Surrogate-model predictions for possibly hypothetical materials

ML-r²SCAN on a learned potential's paths gives interstitial germanium (Ge$_\text{i}$) diffusion in Ge(SO$_{3}$)$_{2}$ (P2$_{1}$/c) (ion charge: 2, path: the easiest) a migration barrier of 1.0 eV.